Estimates, from a fitted model

ML-estimated second-order elastic constant C11 [GPa]
Yb<sub>0.08</sub>Ce<sub>0.92</sub>Ru<sub>4</sub>Sb<sub>12</sub> | 180
Zr<sub>2</sub>Ni<sub>0.92</sub>Fe<sub>0.08</sub> | 150
Al<sub>0.101</sub>Ge<sub>0.909</sub>Se | 55
Mg<sub>2</sub>Si<sub>2</sub>Ge<sub>3</sub> | 110
Mo5GeB2 | 460
Cd2As3I9Br4 | 24
Al<sub>3</sub>N | 210